Surrogate-model predictions

{"formula": "rock-salt MgO", "case": "B on Mg's site next to interstitial Li", "xc": "ML-estimated HSE06", "energy gain upon B_Mg(-2) + Li_i(+1) → B_Mg–Li_i(-1) [eV]": 2.12}
{"formula": "monoclinic HfO2", "sg": "P21/c", "case": "interstitial O adjacent to B at a site normally held by Hf", "xc": "estimated HSE06", "binding energy of the pair in charge state 0 [eV]": 1.45}
{"formula": "zinc-blende GaAs", "case": "complex of As substituting for Ga and a Zr_Ga substitution", "xc": "ML-estimated HSE06", "defect-pair binding energy for As_Ga(+2) + Zr_Ga(+1) → As_Ga–Zr_Ga(+3) [eV]": -0.53}
{"formula": "silicon", "case": "nearest-neighbour pair of an extra H atom between lattice sites and a single Cr interstitial", "xc": "surrogate HSE06", "complex binding energy for total charge +1 [eV]": 1.21}